monolayer ZrNCl/MoSi2(110) | ML-r²SCAN+rVV10 | unrelaxed W_sep: 0.40 J m-2
non-crystalline BiLaHfOx (Bi:La:Hf = 46:39:15) | ML-r2SCAN (remark: a learned potential made the glass) | static relative permittivity ε_r: 23.1